These calculated values have been blurred a little, so none is exact

monoclinic HfO2 (P21/c), Nb on Hf's site next to Sn on Hf's site | approximate HSE06 | association energy (isolated defects minus complex) for (Nb_Hf-Sn_Hf) (q = -3) from Nb_Hf (q = -1) + Sn_Hf (q = -2) -0.41 eV